ML estimates:

ML-r²SCAN+U predicts that W₂MoO₆ (P4₂/mnm, No. 136) (temperature: 300 K) has an isotopically pure lattice thermal conductivity of 17 W/(m K).
ML-r2SCAN gives La₅ScFe₆ (Immm, No. 71) an estimated band gap of 0.0 eV.
ML-r2SCAN predicts that the (110) surface of MoZn8 (I4/mmm) has a work function of 4.3 eV.
ML-r²SCAN+rVV10 with HSE06 band edges predicts that the ZrSi₂(001)/CaMg₂As₂(0001) interface (remark: this method failed a lab check) has an electron barrier of 1.3 eV.
ML-r2SCAN gives Ta₂₈Ti₇Nb₃₈Pd₂ (Cmm2, No. 35) an energy of formation of 0.0 eV/atom.
ML-r²SCAN+rVV10 gives a (001) slab of Pd₅MnTe₂ (I4/mmm, No. 139) a work function of 4.5 eV.
ML-r²SCAN+rVV10 gives the Rh(110)–single-layer Sb₂Te₃ interface a unrelaxed work of separation of 3.4 J/m².
ML-r2SCAN predicts that Se₃Ir₇Mg₂ (R3̄m, No. 166) has a shear modulus of 64 GPa.